Calculated results with some random noise added

Crystal  Space group  Case  Theory  Remark  Migration enthalpy (along [0 0 1]) [eV]
GeO2  P3121  interstitially diffusing Na with charge +1, α-quartz  approximate r2SCAN  1 of the search's elastic bands or relaxations gave no result, which could hide a lower path  0.06